Machine-learning estimates for materials that may not exist.

Compound & Theory & Remark & φ$_{Bn}$ [eV] \\
\hline
I4/mmm Pt2Si(112) on Ia-3 Lu2O3(110) & ML-r²SCAN+rVV10 with HSE06 band edges & this method failed a lab check & 2.79 \\